Formula & Symmetry & Case & Theory & Remark & Result \\
\hline
CsInSb$_3$As & Pnma & cesium self-interstitial (Cs$_{\mathrm{i}}$) & ML-r²SCAN+rVV10 with HSE06 band edges & further charges may be stable & transition level above valence band (+1/0) 0.80 eV \\
Cu3PS4 & I-42m & temperature: 300 & ML-r2SCAN meta-GGA & - & mean lattice thermal conductivity with one isotope of each element at 300 K by the Boltzmann equation in r2SCAN 4.5 W/(m K) \\
C$_{10}$H$_{14}$N$_2$O$_4$Se (100) & P2$_1$ & - & ML-r2SCAN meta-GGA & - & ionization potential 5.49 eV \\
Ca5MgAl6 & Immm & - & ML-r2SCAN meta-GGA & - & plasma frequency 4.35 eV \\
Sn & I4$_1$/amd & dilute-limit Mn incorporation & ML-r2SCAN meta-GGA & - & heat of solution from its element 0.54 eV \\
CsNpSe$_3$ & Pm-3m & - & ML-HSEsol & - & formation energy -1.38 eV/atom \\
Cs$_2$MnSe$_2$ & Pccm & - & ML-r²SCAN+rVV10 & - & shear modulus 8.5 GPa \\
TiSn3Zn & C2/c & - & ML-r2SCAN meta-GGA & - & plasma frequency 3.36 eV \\